All values below are estimates from a machine-learned model of what the named method would give, not calculations or measurements. Some random noise has been added.

For the Sn_Zn-Sb_O associate in wurtzite zinc oxide, the binding energy (positive if they attract) (between neutral defects) expected from ML-predicted hybrid DFT (HSE06) is about 1.8 eV.
Applied to the Ca-Br pair (Ca_Al–Br_N) in 2H-aluminum nitride, ML-predicted hybrid DFT (HSE06) gives the complex binding energy (neutral pair from neutral constituents, positive means attraction) as 4.8 eV.
In this work, the E_bind for neutral defects (energy released on pairing) for Se on S's site next to W on Zn's site in zinc-blende ZnS (F-43m) at the ML-predicted hybrid DFT (HSE06) level is 0.7 eV.
The ML-predicted hybrid DFT (HSE06) prediction for the pairing energy for neutral defects (positive = bound) of Sb on O's site next to Y on Si's site in α-quartz SiO2 (P3221) is 3.47 eV.
ML-predicted hybrid DFT (HSE06) | a complex of a substitutional Sc impurity at the Mg site and a substitutional Pd impurity at the Mg site in magnesium oxide | binding energy Eb (neutral defects, energy cost of separating the pair) | 2.38 eV
Based on ML-predicted hybrid DFT (HSE06), the binding energy (positive if they attract) (between neutral defects) for Br on Te's site next to interstitial Zr in zinc-blende CdTe (F-43m) is estimated at 0.53 eV.
For S on N's site next to Sb on N's site in BN (F-43m), ML-predicted hybrid DFT (HSE06) gives the binding energy (positive if they attract) (between neutral defects) as about 0.61 eV.
Modelling a defect pair of a bromine-on-oxygen substitution and the chromium interstitial (Br_O–Cr_i) in ZrHfO4 (Pc, No. 7, alloy with ordered site occupancy) with ML-predicted hybrid DFT (HSE06), one finds that the binding energy Eb (> 0 is attractive) for neutral pair from neutral constituents is -0.6 eV.
The short answer is that the ML-predicted hybrid DFT (HSE06) pair binding energy (neutral pair from neutral constituents, > 0 is attractive) for a nearest-neighbor Sb_Ge–Cl_O pair in rutile GeO₂ (P4₂/mnm, No. 136) is -0.2 eV.
In the case of a Ru-on-Si substitution paired with the C vacancy in 4H-silicon carbide, the binding energy (positive if they attract) (between neutral defects) from ML-predicted hybrid DFT (HSE06) is 4.11 eV.
The ML-predicted hybrid DFT (HSE06) result for the binding energy (drop in energy from two distant neutral defects to one neutral pair) of the 1NN complex of one tantalum atom adsorbed on the sheet with substitutional arsenic on the S site in MoS2 monolayer is 0.3 eV.
If ML-predicted hybrid DFT (HSE06) is used for the complex formed by sulfur on the oxygen site and calcium on the hafnium site in monoclinic hafnium(IV) oxide, the resulting binding energy of the complex (neutral defects, > 0 is attractive) is 0.5 eV.
The E_b (neutral pair from neutral constituents, > 0 is attractive) that ML-predicted hybrid DFT (HSE06) assigns to the Cu–Pt complex (Cu_Si–Pt_N) in sinoite (disilicon dinitride oxide) is about 3.3 eV.
ML-predicted hybrid DFT (HSE06) | As on N's site next to interstitial Hf in h-BN (P63/mmc) | binding energy of the complex (> 0 is attractive) for neutral defects | 1.5 eV
ML-predicted hybrid DFT (HSE06) Eb (neutral defects, positive = bound) for a pair made of a substitutional bromine impurity at the arsenic site and tungsten in an interstitial position in gallium monoarsenide: 0.4 eV.
